formula  space group  case  functional  remark  result
a-ZrO₂/Fe₃W interface, with 7 O/nm² at the interface  -  -  ML-DFT (r2SCAN)  a learned potential made the glass  ideal work of separation with unrelaxed surfaces 2.66 J/m^2
Li₂GeSe₃  Cc, no. 9  -  ML-r2SCAN and r2SCAN+rVV10  -  static dielectric constant κ 8.2
amorphous silicon indium strontium oxide (In/(Si+In+Sr) = 0.22, Sr/(Si+In+Sr) = 0.17)  -  -  ML-r2SCAN with HSE06's shift  a learned potential made the glass; this method failed a lab check  estimated Tauc bandgap E_g 4.64 eV
ordered Mg₀.₂₅Cd₀.₅Zn₀.₂₅Te  P2₁/m, no. 11  -  ML-r2SCAN+rVV10  -  m_h* 0.68 mₑ
Zn₂SnTa₂O₈  C2/c, no. 15  vacant zinc site  ML-hybrid DFT (HSE06)  further charges may be stable  ε(0/-1) − E_v 0.81 eV
Sn(100)–1L-SnO interface  -  -  ML-r2SCAN+rVV10  -  work of separation without relaxation 0.36 J/m^2
Re(0001)/KTaO₃(110) (cubic perovskite structure) stack  -  -  ML-r2SCAN+rVV10 with HSE06 band edges  -  electron barrier height -0.20 eV
Ag4AlPd3O8  C2/m  -  ML-DFT (r2SCAN)  -  rigidity modulus 32.6 GPa